Machine-learning estimates, not calculations

Task: estimate the surrogate hybrid DFT (HSE06) result for the complex formed by aluminum on the tungsten site and tantalum on the tungsten site in 2H-tungsten disulfide.
Answer: association energy for Al_W^3- + Ta_W^- -> (Al_W–Ta_W)^4- (> 0 is attractive) -1.59 eV

Q: What does estimated hybrid DFT (HSE06) give for the complex formed by sulfur on the oxygen site and zirconium on the hafnium site in HfO2 (hafnium oxide) [Pca2_1, #29]?
A: The association energy for S_O^2+ + Zr_Hf^0 -> (S_O–Zr_Hf)^2+ (> 0 is attractive) is 0.01 eV.

Q: What does estimated DFT (r2SCAN) give for titanium diffusing interstitially in 4H-silicon carbide [P6_3mc, #186] (q=+1)?
A: The migration barrier is 2.93 eV.

Q: What does ML-estimated hybrid DFT (HSE06) give for the complex formed by interstitial nickel and interstitial vanadium in monoclinic zirconia (remark: shallow levels aren't counted)?
A: The (3+/2+) defect level above the top of the valence band is 2.81 eV.

Q: What does ML-predicted hybrid DFT (HSE06) give for P on O's site next to a vacancy of In in bixbyite In2O3 [Ia-3]?
A: The association energy for neutral defects (> 0 is attractive) is 5.34 eV.

Task: estimate the ML-predicted hybrid DFT (HSE06) result for the complex formed by bromine on the nitrogen site and germanium on the gallium site in hexagonal gallium nitride (remark: shallow levels aren't counted).
Answer: (3+/+) defect level above the top of the valence band 2.12 eV

Task: estimate the ML-hybrid DFT (HSE06) result for Ca on Al's site next to interstitial O in α-Al2O3 [R-3c].
Answer: association energy for Fermi energy at the conduction band edge (> 0 is attractive) -0.12 eV

Q: What does ML-predicted hybrid DFT (HSE06) give for the complex formed by gold on the silicon site and indium on the germanium site in zinc-blende Si0.5Ge0.5 (chemically ordered alloy)?
A: The association energy for Au_Si^0 + In_Ge^- -> (Au_Si–In_Ge)^- (> 0 is attractive) is 0.47 eV.

Q: What does surrogate DFT (r2SCAN) give for nickel diffusing interstitially in zinc-blende indium phosphide [F-43m, #216] (q=0)?
A: The migration barrier is 0.76 eV.

Q: What does surrogate hybrid DFT (HSE06) give for Se on N's site next to Sn on B's site in h-BN [P63/mmc]?
A: The association energy for Se_N^+ + Sn_B^+ -> (Se_N–Sn_B)^2+ (> 0 is attractive) is -1.5 eV.

Q: What does ML-predicted hybrid DFT (HSE06) give for the complex formed by sodium on the silicon site and interstitial oxygen in beta-silicon nitride [P6_3/m, #176] (remark: shallow levels aren't counted)?
A: The (-/2-) defect level above the top of the valence band is 2.26 eV.

Task: estimate the ML-predicted DFT (r2SCAN) result for vacancy-assisted diffusion of substitutional arsenic on oxygen sites in β-gallium oxide [C2/m, #12] (q=-1).
Answer: migration barrier 3.74 eV

Task: estimate the surrogate hybrid DFT (HSE06) result for the complex formed by tin on a lattice site and interstitial vanadium in diamond cubic silicon [Fd-3m, #227] (remark: shallow levels aren't counted).
Answer: (2+/+) defect level above the top of the valence band 0.4 eV

Q: What does ML-estimated hybrid DFT (HSE06) give for the complex formed by carbon on the oxygen site and nickel on the lanthanum site in A-lanthanum oxide (remark: shallow levels aren't counted)?
A: The (5+/3+) defect level above the top of the valence band is 2.36 eV.

Task: estimate the ML-hybrid DFT (HSE06) result for the complex formed by gallium on a lattice site and tellurium on a lattice site in α-germanium.
Answer: association energy for Ga_Ge^- + Te_Ge^2+ -> (Ga_Ge–Te_Ge)^+ (> 0 is attractive) 0.83 eV

Q: What does ML-predicted hybrid DFT (HSE06) give for the complex formed by copper on the zinc site and hafnium on the zinc site in B4 zinc oxide (remark: shallow levels aren't counted)?
A: The (2+/+) defect level below the bottom of the conduction band is 0.66 eV.